Learned estimates of DFT results for known or invented materials (not first-principles results)

| Crystal | Symmetry | Functional | Remark | Highest optical phonon frequency at Γ [cm^-1] |
|---|---|---|---|---|
| Ra2NiZrS5 | Cmc2_1, No. 36 | ML-r2SCAN+rVV10 | without LO-TO splitting | 360 |
| calcium scandium oxide | P2_1/c, No. 14 | ML-r2SCANh | without LO-TO splitting | 704 |
| Rb2LiCo(CN)6 | P2_1/c, No. 14 | ML-r2SCAN meta-GGA | without LO-TO splitting | 2280 |
| SrV4O10 | P-1, No. 2 | ML-r2SCAN+U | without LO-TO splitting | 942 |
| La2H4S | R-3m, No. 166 | ML-r2SCAN+rVV10 | without LO-TO splitting | 1180 |
| methane | I-42m, No. 121 | ML-r2SCAN meta-GGA | without LO-TO splitting | 3043 |
| AgLuSiS4 | P21 | ML-r2SCAN meta-GGA | without LO-TO splitting | 561 |
| Sr5La4Se3O17 | P2_1, No. 4 | ML-r2SCAN meta-GGA | without LO-TO splitting | 741 |
| PrAs3O9 | C222_1, No. 20 | ML-r2SCAN meta-GGA | without LO-TO splitting | 996 |
| BaTi3(BO3)4 | C2, No. 5 | ML-r2SCAN+U | without LO-TO splitting | 1362 |
| BaYGe4N7 | P6_3mc, No. 186 | ML-r2SCAN meta-GGA | without LO-TO splitting | 889 |
| N2TeS2 | C2/m, No. 12 | ML-r2SCAN+rVV10 | without LO-TO splitting | 2326 |
| TlZn3GaO6 | P2_1/c, No. 14 | ML-r2SCAN meta-GGA | without LO-TO splitting | 627 |
| Ca2GaTaO6 | P2_1/c, No. 14 | ML-r2SCAN meta-GGA | without LO-TO splitting | 821 |
| Cu4HfSe4 | I-42m, No. 121 | ML-r2SCAN+rVV10 | without LO-TO splitting | 269 |
| SrMnO2 | Cmcm, No. 63 | ML-r2SCAN meta-GGA | without LO-TO splitting | 566 |